Surrogate-model predictions

According to estimated r²SCAN+rVV10, the InTe(100) (Fm-3m)/Ta2N(0001) (P-31m) interface has a work of separation of 2.67 J/m².